{"formula": "spinel-type Li2MoO4", "xc": "ML-DFT (r2SCAN)", "high-frequency dielectric constant ε_∞": 3.4}
{"formula": "MgSiN2", "sg": "I-42d, no. 122", "xc": "ML-DFT (r2SCAN)", "high-frequency dielectric constant ε_∞": 4.1}
{"formula": "LiGaOSe", "sg": "Cc, no. 9", "xc": "ML-r2SCAN and r2SCAN+rVV10", "high-frequency dielectric constant ε_∞": 4.5}
{"formula": "potassium thallium molybdenum fluoride (KTl2MoF6)", "sg": "Fm-3m, no. 225", "xc": "ML-r2SCAN+U and HSE06", "high-frequency dielectric constant ε_∞": 2.8}
{"formula": "Cu2MgO3", "sg": "Cmmm", "xc": "ML-r2SCAN+U and HSE06", "high-frequency dielectric constant ε_∞": 4.8}
{"formula": "LaHfO3F", "sg": "Cc, no. 9", "xc": "ML-hybrid DFT (HSE06)", "high-frequency dielectric constant ε_∞": 3.7}
{"formula": "Na4Al3Ge3O12I", "sg": "C2/c, no. 15", "xc": "ML-hybrid DFT (HSE06)", "high-frequency dielectric constant ε_∞": 2.4}
{"formula": "Y3O4Cl", "sg": "Cmcm, no. 63", "xc": "ML-DFT (r2SCAN)", "optical dielectric constant calculated with r2SCAN": 3.5}
{"formula": "strontium platinum thorium oxide (Sr2PtThO6)", "sg": "C2/m, no. 12", "xc": "ML-hybrid DFT (HSE06)", "high-frequency dielectric constant ε_∞": 4.5}
{"formula": "chromium hafnium titanium oxide (CrHfTiO7)", "sg": "Pmn2_1, no. 31", "xc": "ML-hybrid DFT (HSE06)", "high-frequency dielectric constant ε_∞": 4.1}
{"formula": "calcium indium fluoride (CaInF5)", "sg": "C2/c, no. 15", "xc": "ML-hybrid DFT (HSE06)", "high-frequency dielectric constant ε_∞": 2.0}
{"formula": "Ag3VSeS3", "sg": "R3m, no. 160", "xc": "ML-hybrid DFT (HSE06)", "high-frequency dielectric constant ε_∞": 5.0}